Estimates from a network trained on simulations.

| Formula | Method | γ_int [J/m^2] |
|---|---|---|
| Nb6C5 on CdS(0001) | ML-DFT-r2SCAN | 0.19 |
| ZnS(001) covered by RhGa | ML-DFT-r2SCAN | 1.22 |